# Values estimated by a neural network (not calculations)

ML-r2SCAN meta-GGA gives Bi3Ba (space group Pmmn) a width of hyperbolic range of 0.208 eV.
ML-r2SCAN meta-GGA gives ordered Mg3Cd6BiSb0.5As1.5 (space group P-3m1) a width of hyperbolic range of 0.000 eV.
ML-r2SCAN meta-GGA predicts that Zn5Ir2Ba5 (space group C2/m) has a width of hyperbolic range of 0.000 eV.
ML-r2SCAN meta-GGA gives RhNiBaP2 (space group I4/mmm) a width of hyperbolic range of 0.000 eV.